Compound & Symmetry & System & Functional & E$_m$ [eV] \\
\hline
tetragonal LiScCr$_2$O$_8$ & I-4m2 & Li vacancy migration, ion charge: 1, path: the easiest & ML-HSE06 on a learned potential's paths & 1.10 \\
monoclinic NiSnSbO$_6$ & C2/c & Ni vacancy migration, ion charge: 2, path: the easiest & ML-r²SCAN+U on a learned potential's paths & 2.13 \\